Machine-learning estimates, not calculations

Nb2AlC (0001) on TaN (10-11) (P-6m2); ML-predicted r2SCAN+rVV10; work of separation per unit area 4.9 J/m²
I41/amd YSi2(103) on I-42m Ag2ZnSnS4(001); ML-predicted r2SCAN+rVV10 (remark: this method failed a lab check: work of separation); work of separation per unit area 0.9 J/m²
Cmcm La3TaO7(100) on Fm-3m LiCl(100); ML-predicted r2SCAN+rVV10; work of separation per unit area 0.4 J/m²
P63/mmc Lu(10-10) on P63/mmc InSe(0001); ML-predicted r2SCAN+rVV10 (remark: this method failed a lab check: work of separation); work of separation per unit area 2.3 J/m²
PtIn2 (111) on ZrSe3 (001); ML-predicted r2SCAN+rVV10 (remark: this method failed a lab check: work of separation); work of separation per unit area 0.7 J/m²
Fm-3m Au(100) on I4/mmm In(110); ML-predicted r2SCAN+rVV10; work of separation per unit area 2.2 J/m²
ZrSi2 (010) on RuAl (111); ML-predicted r2SCAN+rVV10; work of separation per unit area 5.3 J/m²
R-3m HgIn(10-14) on Pm-3m YbHg(100); ML-predicted r2SCAN+rVV10; work of separation per unit area 2.2 J/m²
P-6m2 MoC(11-20) on Pmmn TaNi3(010); ML-predicted r2SCAN+rVV10; work of separation per unit area 4.6 J/m²
FeAl6 (001) on Mo5Ge3 (110); ML-predicted r2SCAN+rVV10; work of separation per unit area 3.3 J/m²
TlBr (100) on SiO2 (001) (I-42d); ML-predicted r2SCAN+rVV10; work of separation per unit area 0.5 J/m²
Pca21 CoAsS(010) on F-43m CuBr(100); ML-predicted r2SCAN+rVV10; work of separation per unit area 0.9 J/m²
NiB (111) on Ga (100); ML-predicted r2SCAN+rVV10; work of separation per unit area 1.7 J/m²
I4/mmm WSi2(001) on R-3m RbNdO2(0001); ML-predicted r2SCAN+rVV10 (remark: this method failed a lab check: work of separation); work of separation per unit area 0.4 J/m²
ScGe (001) on Ge4As2Te7 (0001); ML-predicted r2SCAN+rVV10 (remark: this method failed a lab check: work of separation); work of separation per unit area 0.9 J/m²
ScPd3 (111) on Co2FeAl (100); ML-predicted r2SCAN+rVV10; work of separation per unit area 3.4 J/m²